ML estimates for materials that may not exist

BL V2CuF12 was studied in ML-r2SCAN+rVV10 (remark: this method failed a lab check), where its reversible work of separation per unit interface area equals 0.274 J m-2.

Within ML-r2SCAN+rVV10, Fm-3m KF(100) on Cc Cu2SiS3(010) (remark: this method failed a lab check) is found to have a work of separation (WoS) of 0.29 J m-2.

Within ML-r2SCAN+rVV10 with HSE06 band edges, Ag2BaGeS4 (100) covered by VN (100) (remark: this method failed a lab check) is found to have an electron barrier height of 0.38 eV.

the Ca impurity in HCP Co at T = 900 K was studied in ML-r2SCAN meta-GGA, where its grain boundary segregation free energy equals -1.33 eV.